# Properties predicted by machine learning for known or invented materials (not first-principles results)

ordered AgInSe1.5S0.5 (C2, no. 5) was studied in ML-r2SCAN, where its conduction-band effective mass equals 0.099 m_0. Within ML-r2SCAN, Ba3Lu4O9 (R-3, no. 148) is found to have a r2SCAN electronic dielectric constant of 4.03.